# Machine-learning estimates for possibly hypothetical materials (not calculations)

BiScS3 (P21/m), interstitial Li, in the growth that favours it most by ML-r²SCAN+rVV10 with HSE06 band edges (remark: further charges may be stable) → defect formation energy with EF halfway between the VBM and CBM -0.1 eV